A fitted model's guesses (not first-principles results)

compound & method & remark & result \\
\hline
amorphous Si59Sc23Ti18 oxynitride with 34% N & ML-r²SCAN & a learned potential made the glass & predicted gap with tail states 2.19 eV \\
glassy Ge₅₄Se₃₀As₉Te₇ & ML-HSE06 & a learned potential made the glass & predicted gap without tail states 1.53 eV \\
amorphous Sb46Al36Mg18 oxide & ML-HSE06 & a learned potential made the glass & predicted gap with tail states 4.01 eV \\
glassy Te₄₉Ge₂₉Se₁₇Si₅ & ML-r2SCAN+D3 & a learned potential made the glass & predicted gap without tail states 1.07 eV \\
amorphous Si83Sr17 oxide & ML-HSE06 & a learned potential made the glass & predicted gap with tail states 5.46 eV \\
glassy SrO-GeO₂ (molar ratio 77:23) & ML-r²SCAN & a learned potential made the glass & predicted gap with tail states 3.22 eV \\
amorphous Sb94Ta6 oxide & ML-HSE06 & a learned potential made the glass & predicted gap with tail states 3.47 eV \\
glassy Se₅₆As₂₉Ga₁₅ & ML-r2SCAN+D3 & a learned potential made the glass & predicted gap without tail states 1.62 eV \\
glassy Se₈₃Te₉As₈ & ML-r2SCAN+D3 & a learned potential made the glass & predicted gap without tail states 1.44 eV \\
glassy Te₃₆Al₂₂As₂₀Sb₁₁Se₁₁ & ML-HSE06 & a learned potential made the glass & predicted gap without tail states 1.77 eV \\
glassy As₅₅Se₄₅ & ML-r2SCAN+D3 & a learned potential made the glass & predicted gap without tail states 1.57 eV \\
amorphous Al52Mg31Si17 oxide & ML-r²SCAN & a learned potential made the glass & predicted gap with tail states 4.00 eV \\